Estimates for ideal, clean interfaces

{"compound": "film of TiB2 (10-12) on BaO (100)", "method": "ML-predicted r2SCAN+rVV10", "remark": "this method failed a lab check: work of separation", "work per unit area to separate the interface into two free surfaces [J/m^2]": 1.72}
{"compound": "film of NiSi (011) on KF (100)", "method": "ML-predicted r2SCAN+rVV10", "remark": "this method failed a lab check: work of separation", "work per unit area to separate the interface into two free surfaces [J/m^2]": 0.59}
{"compound": "film of LaPb3 (100) on YZn (110)", "method": "ML-predicted r2SCAN+rVV10", "work per unit area to separate the interface into two free surfaces [J/m^2]": 1.91}
{"compound": "P42/ncm AuBr(001) on R-3m NaTlO2(10-14)", "method": "ML-predicted r2SCAN+rVV10", "work per unit area to separate the interface into two free surfaces [J/m^2]": 0.24}
{"compound": "R-3m Sb2Te2Se(0001) on I41/amd BaCu2O2(100)", "method": "ML-predicted r2SCAN+rVV10", "work per unit area to separate the interface into two free surfaces [J/m^2]": 0.57}
{"compound": "film of ThNi2 (10-10) on Be (10-11)", "method": "ML-predicted r2SCAN+rVV10", "work per unit area to separate the interface into two free surfaces [J/m^2]": 4.31}
{"compound": "film of ZrN (100) on LaBr3 (11-20)", "method": "ML-predicted r2SCAN+rVV10", "remark": "this method failed a lab check: work of separation", "work per unit area to separate the interface into two free surfaces [J/m^2]": 0.8}
{"compound": "Im-3m Nb(100) on P63/m Nb3Te4(10-10)", "method": "ML-predicted r2SCAN+rVV10", "work per unit area to separate the interface into two free surfaces [J/m^2]": 2.43}